Surrogate-model predictions

When a Nb (100)/Ru4Si3 (001) junction is calculated with estimated r2SCAN+rVV10, the work of separation is 4.59 J/m².